Machine-learning estimates, not calculations

Within ML-predicted HSE06, the nearest-neighbour pair of the Hf_Zr substitutional defect and the P_O substitutional defect in monoclinic ZrO2 [P21/c] (remark: shallow levels aren't counted) is found to have a (+2/-1) level measured from the valence band maximum of 2.52 eV.

Within ML-predicted HSE06, a complex of an O vacancy and a C interstitial in hexagonal La2O3 (remark: shallow levels aren't counted) is found to have a ε(+4/+2) referenced to the valence band edge of 2.59 eV.